Estimated by a model fitted to DFT

We ran surrogate r2SCAN+rVV10 on the tetragonal TaRu(101)/rhombohedral KNdS<sub>2</sub>(10-14) interface (remark: this method failed a lab check: work of separation) and found that its work of separation W<sub>sep</sub> is 1.35 J/m².
When the cubic ZnSe(110)/orthorhombic CaTiO<sub>3</sub>(100) interface is calculated with surrogate r2SCAN+rVV10, the work of separation W<sub>sep</sub> is 1.04 J/m².
When the orthorhombic Bi<sub>2</sub>TeO<sub>6</sub>(010)/cubic Xe(111) interface is calculated with surrogate r2SCAN+rVV10, the work of separation W<sub>sep</sub> is 0.17 J/m².
When the cubic Li<sub>2</sub>O(111)/orthorhombic SrH<sub>2</sub>(011) interface is calculated with surrogate r2SCAN+rVV10, the work of separation W<sub>sep</sub> is 0.4 J/m².
We ran surrogate r2SCAN+rVV10 on a Sr(001)/B-terminated aluminium diboride-structured MgB<sub>2</sub>(0001) stack (remark: this method has passed no lab check, and failed one on pairs that react) and found that its work of separation W<sub>sep</sub> is 2.74 J/m².
When the trigonal Pr<sub>2</sub>O<sub>3</sub>(0001)/cubic C(111) interface is calculated with surrogate r2SCAN+rVV10, the work of separation W<sub>sep</sub> is 2.23 J/m².
When the cubic YH<sub>2</sub>(111)/cubic Cs<sub>2</sub>SnCl<sub>6</sub>(111) interface is calculated with surrogate r2SCAN+rVV10 (remark: this method failed a lab check: work of separation), the work of separation W<sub>sep</sub> is 1.68 J/m².
When Pmc21 ScAlN2(100) [wurtzite (11-20)] on Fd-3m ZnCr2O4(111) is calculated with surrogate r2SCAN+rVV10, the work of separation W<sub>sep</sub> is 2.31 J/m².
We ran surrogate r2SCAN+rVV10 on the tetragonal YB<sub>4</sub>(100)/rhombohedral Ba<sub>2</sub>PCl(0001) interface (remark: this method failed a lab check: work of separation) and found that its work of separation W<sub>sep</sub> is 0.6 J/m².
When P6/mmm NdGa2(10-12) on C2/m CuAl(11-2) is calculated with surrogate r2SCAN+rVV10, the work of separation W<sub>sep</sub> is 2.52 J/m².
We ran surrogate r2SCAN+rVV10 on a Tl(0001)/C40-structured VSi<sub>2</sub>(0001) stack (remark: this method has passed no lab check, and failed one on pairs that react) and found that its work of separation W<sub>sep</sub> is 1.37 J/m².
We ran surrogate r2SCAN+rVV10 on P-3m1 CaMg2N2(10-11) on I41/amd ScVO4(101) and found that its work of separation W<sub>sep</sub> is 1.29 J/m².
When SrBi2Ta2O9(100) on Cu2ZnGeS4(001) is calculated with surrogate r2SCAN+rVV10, the work of separation W<sub>sep</sub> is 0.65 J/m².
We ran surrogate r2SCAN+rVV10 on P6/mmm TiB2(10-11) on Pm-3m Sr3BiN(110) (remark: this method failed a lab check: work of separation) and found that its work of separation W<sub>sep</sub> is 1.26 J/m².
When the orthorhombic ZrGe(010)/tetragonal TaMoN(001) interface is calculated with surrogate r2SCAN+rVV10, the work of separation W<sub>sep</sub> is 1.73 J/m².
We ran surrogate r2SCAN+rVV10 on the hexagonal Ru(0001)/hexagonal Cr<sub>2</sub>AlC(0001) interface and found that its work of separation W<sub>sep</sub> is 5.97 J/m².
When the tetragonal ThSiO<sub>4</sub>(110)/tetragonal YVO<sub>4</sub>(110) interface is calculated with surrogate r2SCAN+rVV10, the work of separation W<sub>sep</sub> is 1.41 J/m².
We ran surrogate r2SCAN+rVV10 on the orthorhombic W<sub>2</sub>C(101)/cubic AuZn(110) interface and found that its work of separation W<sub>sep</sub> is 3.27 J/m².
We ran surrogate r2SCAN+rVV10 on the cubic Na(100)/tetragonal Hf<sub>5</sub>Te<sub>4</sub>(110) interface and found that its work of separation W<sub>sep</sub> is 0.5 J/m².
When Cmcm YSi(111) on P4/mbm Nb3B2(100) is calculated with surrogate r2SCAN+rVV10, the work of separation W<sub>sep</sub> is 2.89 J/m².
We ran surrogate r2SCAN+rVV10 on the cubic Ir(100)/cubic CsPbBr<sub>3</sub>(100) interface (remark: this method failed a lab check: work of separation) and found that its work of separation W<sub>sep</sub> is 1.02 J/m².
When Pnma GeS(100) on I-42d CuInTe2(001) is calculated with surrogate r2SCAN+rVV10, the work of separation W<sub>sep</sub> is 0.26 J/m².
We ran surrogate r2SCAN+rVV10 on the orthorhombic Co<sub>2</sub>Si(100)/cubic Cu<sub>3</sub>Au(110) interface and found that its work of separation W<sub>sep</sub> is 3.89 J/m².
We ran surrogate r2SCAN+rVV10 on the hexagonal Ru(10-11)/hexagonal Hf<sub>5</sub>Si<sub>3</sub>(10-10) interface and found that its work of separation W<sub>sep</sub> is 5.29 J/m².
When the orthorhombic TaB(111)/tetragonal RuO<sub>2</sub>(101) interface is calculated with surrogate r2SCAN+rVV10, the work of separation W<sub>sep</sub> is 4.16 J/m².
We ran surrogate r2SCAN+rVV10 on the cubic TmTl(100)/tetragonal TaNi<sub>2</sub>(110) interface and found that its work of separation W<sub>sep</sub> is 3.34 J/m².
When the monoclinic HgCdO<sub>2</sub>(100)/cubic CaF<sub>2</sub>(110) interface is calculated with surrogate r2SCAN+rVV10, the work of separation W<sub>sep</sub> is 0.54 J/m².
We ran surrogate r2SCAN+rVV10 on the orthorhombic PdGe(111)/orthorhombic Nb<sub>3</sub>B<sub>4</sub>(101) interface and found that its work of separation W<sub>sep</sub> is 3.53 J/m².
When the tetragonal Ti<sub>5</sub>Si<sub>4</sub>(100)/trigonal PtTe<sub>2</sub>(0001) interface is calculated with surrogate r2SCAN+rVV10, the work of separation W<sub>sep</sub> is 1.81 J/m².
We ran surrogate r2SCAN+rVV10 on the cubic GdSb(100)/hexagonal HfB<sub>2</sub>(0001) interface and found that its work of separation W<sub>sep</sub> is 2.93 J/m².
When P42/mnm RuO2(100) on F-43m ZrCoBi(110) is calculated with surrogate r2SCAN+rVV10 (remark: this method failed a lab check: work of separation), the work of separation W<sub>sep</sub> is 3.29 J/m².
We ran surrogate r2SCAN+rVV10 on Pm-3m LuPd(111) on Fm-3m Li2S(110) (remark: this method failed a lab check: work of separation) and found that its work of separation W<sub>sep</sub> is 1.23 J/m².